| crystal | space group | case | method | remark | ionization energy [eV] |
|---|---|---|---|---|---|
| (100) monoclinic AlI3 surface | P21/m, no. 11 | - | ML-r2SCAN+rVV10 | - | 6.5 |
| (101) orthorhombic MgCaO2 surface | Pnma, no. 62 | - | ML-r²SCAN | - | 4.3 |
| (100) triclinic In2YLuBa4O10 surface | P-1, no. 2 | - | ML-r²SCAN | - | 4.8 |
| (100) monoclinic Ti3Ni2O8 surface | C2/m, no. 12 | - | ML-r2SCAN+U+rVV10 | - | 6.3 |
| FrLiCuBi | P63/mmc | (10-12) surface | ML-r²SCAN | - | 2.9 |
| (110) tetragonal ZnBeGeSe2S2 surface | P-42m, no. 111 | - | ML-r2SCAN+rVV10 | - | 6.1 |
| (131) orthorhombic FeO2H surface | Cmcm, no. 63 | - | ML-r²SCAN | - | 5.7 |
| (110) monoclinic MgP4 surface | P21/c, no. 14 | - | ML-r²SCAN | - | 4.7 |
| (100) monoclinic IrSnCl5 surface | P21, no. 4 | - | ML-r²SCAN | - | 6.9 |
| (11-23) rhombohedral PbMgO3 surface | R-3, no. 148 | - | ML-r2SCAN+rVV10 | - | 6.7 |
| (010) orthorhombic VInCuO4 surface | Cmcm, no. 63 | - | ML-r2SCAN+U+rVV10 | - | 5.8 |
| (111) monoclinic MgNd2SiO6 surface | P21/c, no. 14 | - | ML-r²SCAN | 4f levels left out | 6.3 |
| (010) monoclinic Ge2BP surface | Cc, no. 9 | - | ML-r2SCAN+rVV10 | - | 5.0 |
| (01-1) triclinic AlGaOs3Ge3 surface | P-1, no. 2 | - | ML-r²SCAN | - | 4.7 |
| (001) orthorhombic TaMg6O8 surface | Cmme, no. 67 | - | ML-r²SCAN | - | 2.9 |
| (111) orthorhombic Sc2BaTe4 surface | Cmcm, no. 63 | - | ML-r²SCAN | - | 4.9 |